Properties predicted by machine learning for materials that may not exist

With ML-r2SCAN+rVV10 with HSE06 band edges, we obtain for a germanium-on-phosphorus substitution (GeP) in CdInPSe (space group R3m, rhombohedral) (growth conditions giving the lowest defect formation energy) (remark: further charges may be stable) a formation energy for EF in the middle of the band gap of 1.18 eV.

With ML-r2SCAN+rVV10 with HSE06 band edges, we obtain for tetragonal ZrO₂(101) grown on RuSb₂(110) a hole barrier from ZrO₂ into RuSb₂ of -3.46 eV.

Calculations on a-Hf₇₈Mo₁₅Pt₇ with ML-DFT (r2SCAN) (remark: a learned potential made the glass; the modulus is about 15% above a fully relaxed glass's) yield a Young's modulus of 96 GPa.

With ML-DFT (r2SCAN), we obtain for the BAs(001)–PtTe₂ interface an interfacial energy per unit area (γ_int) of 0.66 J m-2.

With ML-DFT (r2SCAN), we obtain for Te dissolved in Cu at 650 K a segregation free energy at grain boundaries (ΔF_seg) of -0.94 eV.

With ML-DFT (r2SCAN), we obtain for Ag₂Si₃Zn (space group P4/mmm, tetragonal) a bulk elastic modulus of 97 GPa.

With ML-r2SCAN with HSE06 band edges, we obtain for NbH2 on diamond(001) (remark: this method failed a lab check) an n-type Schottky barrier height of 4.18 eV.

With ML-DD-RSH-CAM with spin-orbit coupling, we obtain for Ag₃Bi₂Cs₂Rb (space group R3̄m, rhombohedral) an estimated E_gap of 1.69 eV.

Calculations on a vacant antimony site (VSb) in Ba₂In₆P₄Sb₁₂Sr₉ (space group P1, triclinic) with ML-hybrid DFT (HSE06) (remark: further charges may be stable) yield a (0/-1) CTL above the VBM of 0.58 eV.

With ML-HSEsol, we obtain for Ag₈Cd₁₅Ga₈HgTe₃₂ (space group I4̄, tetragonal) an E_form of -0.43 eV atom⁻¹.

Calculations on RhPd4Zn5 (space group P4/mmm) with ML-r2SCAN+rVV10 yield a modulus of rigidity of 64 GPa.

With ML-r2SCAN with HSE06 band edges, we obtain for the GaN(0001)–LuSi interface (remark: this method failed a lab check) an n-type Schottky barrier height of 0.62 eV.